Surrogate-model predictions

1. CuAu-I ordered InGaAs2 in P-4m2, Ga-site Zn neighboring O at an interstitial site, chemically ordered alloy: ML-estimated DFT-HSE06 binding energy of the complex for Zn_{Ga}′ + O_{i}^{×} → (Zn_{Ga}-O_{i})′ (positive if bound) 0.01 eV
2. α-quartz SiO2 in P3221, Zn on Si's site next to a vacancy of O: estimated DFT-HSE06 binding energy of the complex for Zn_{Si}′′ + V_{O}^{×} → (Zn_{Si}-V_{O})′′ (positive if bound) 0.83 eV
3. wurtzite AlN in P63mc, Fe on Al's site next to interstitial Na: ML-DFT-HSE06 binding energy of the complex for Fe_{Al}′ + Na_{i}^{•} → (Fe_{Al}-Na_{i})^{×} (positive if bound) 1.03 eV
4. CaF2 in Fm-3m, Ga on Ca's site next to interstitial Cr: ML-DFT-HSE06 binding energy of the complex for Ga_{Ca}^{×} + Cr_{i}^{×} → (Ga_{Ca}-Cr_{i})^{×} (positive if bound) 1.6 eV
5. InGaZnO4 in P2/m, Ga-site Mg neighboring In-site Na, chemically ordered alloy: ML-estimated DFT-HSE06 binding energy of the complex for neutral pair from neutral constituents (positive if bound) 0.49 eV
6. alpha-quartz GeO2 in P3121, S on O's site next to S on O's site: ML-DFT-HSE06 binding energy of the complex for S_{O}^{•} + S_{O}^{•} → (S_{O}-S_{O})^{••} (positive if bound) 1.43 eV
7. ferroelectric orthorhombic HfO2, Hf-site W neighboring a native O interstitial: ML-predicted DFT-HSE06 binding energy of the complex for W_{Hf}′′′′′′ + O_{i}′′ → (W_{Hf}-O_{i})′′′′′′′′ (positive if bound) -0.18 eV
8. antiferrodistortive SrTiO3, O-site Cl neighboring Sr-site La: surrogate DFT-HSE06 binding energy of the complex for neutral pair from neutral constituents (positive if bound) -0.23 eV
9. GaN, Cu at an interstitial site neighboring H at an interstitial site: surrogate DFT-HSE06 binding energy of the complex for Fermi energy at the conduction band edge (positive if bound) 1.19 eV
10. ZnO, Zn-site Hf neighboring Cl at an interstitial site: estimated DFT-HSE06 binding energy of the complex for neutral pair from neutral constituents (positive if bound) -0.74 eV
11. 3C-SiC, Si-site As neighboring N at an interstitial site: estimated DFT-HSE06 binding energy of the complex for Fermi energy at the valence band edge (positive if bound) -0.74 eV
12. alpha-Al2O3 in R-3c, Ba on Al's site next to Li on Al's site: ML-predicted DFT-HSE06 binding energy of the complex for Ba_{Al}^{•} + Li_{Al}^{•} → (Ba_{Al}-Li_{Al})^{••} (positive if bound) 2.06 eV
13. bixbyite In2O3, O-site F neighboring Cr at an interstitial site: ML-DFT-HSE06 binding energy of the complex for F_{O}^{•} + Cr_{i}^{•••} → (F_{O}-Cr_{i})^{••••} (positive if bound) -1.07 eV
14. 2H-MoS2 in P63/mmc, S-site Cl neighboring Co at an interstitial site: ML-estimated DFT-HSE06 binding energy of the complex for Cl_{S}^{×} + Co_{i}^{×} → (Cl_{S}-Co_{i})^{×} (positive if bound) 0.29 eV
15. Ge, substitutional Ag neighboring substitutional Zn: ML-DFT-HSE06 binding energy of the complex for Ag_{Ge}^{×} + Zn_{Ge}′′ + h⁺ → (Ag_{Ge}-Zn_{Ge})′ (positive if bound) 0.91 eV
16. monoclinic ZrO2 in P21/c, antisite O on the Zr sublattice neighboring Na at an interstitial site: ML-estimated DFT-HSE06 binding energy of the complex for Fermi energy at mid-gap (positive if bound) 0.97 eV